Surrogate-model predictions

alpha-quartz GeO2 (P3121), interstitial Cl next to interstitial Mn; ML-estimated HSE06 (remark: shallow levels aren't counted); transition level above valence band (+3/+2) 1.53 eV
zinc-blende GaAs (F-43m), Se on As's site next to interstitial Co; surrogate HSE06 (remark: shallow levels aren't counted); transition level above valence band (+2/0) 1.21 eV